Estimates, from a fitted model

For each compound: ML-estimated shear modulus [GPa]; ML-estimated volume per atom [Å³]
Pd3Rh: 65 14.47
Cu2Ga0.2As0.8Se3: 21 21.9
Bi2Zn3: 15 25.7
Fe0.25Cu0.75: 51 11.95
NbO8Rh2Ta: 90 11.12
F: 3.5 15.15
K0.9Rb0.1AsO2: 13 18.35
AlLiO12S3Si2: 34 12.76
Zr3Si0.84Ge0.16C2: 120 14.89
DyNaTe2: 19 31.5
P0.4Zr0.6Mo2: 90 16.09
Mn23Zr6: 74 14.30
Re5B6: 220 9.84
Ti3Si0.33Ge0.67C2: 130 12.18
Hg3Sb1.99Te0.01 (#164): 10 27.7
Al0.02Ga0.98P: 54 20.3
N6O: 4.2 13.60
Mg0.53Ni0.47F2: 51 11.03
AgCeGe2: 41 21.2
Dy2La2Cd: 19 31.7
V0.8Mo0.2Si2: 150 12.95
AlNTa2: 110 13.61
Ag0.9Sb0.1: 24 17.86
BaNiF5: 25 13.69